Machine-learned estimates follow: all values approximate what the named method would give, and none is a calculation or measurement. Some random noise has been added.

For reference, the surrogate HSE06 association energy (energy released on pairing, with all species neutral) for monolayer MoSe2 with an adsorbed S atom sitting right next to F at a site normally held by Se is 2.8 eV.
Going by surrogate HSE06, the pairwise binding energy for the Ca_Zr substitutional defect and an extra Ag atom between lattice sites on neighbouring sites in ZrO2 (remark: all defects neutral) should be 4.71 eV.
Going by surrogate HSE06, the defect-pair binding energy for θ-Al2O3 with substitutional Hf on the Al site sitting right next to one Pd atom in an interstitial position (remark: all defects neutral) should be about 1.72 eV.
The entry for a pair of adjacent defects in GeO2 (P3121) comprising B at an interstitial site and a single Pt interstitial records the surrogate HSE06 defect binding energy (pair and separate parts all uncharged, positive means bound) as 3.1 eV.
